Machine-learning estimates, not calculations

bixbyite In2O3, Hf_In substitutional defect adjacent to the O vacancy by estimated HSE06 (remark: shallow levels aren't counted) => transition level above valence band (+3/+1) 2.38 eV
SiGe (F-43m), diffusing Cu interstitials carrying total charge -1, ordered zinc-blende by ML-estimated r2SCAN => migration barrier 0.63 eV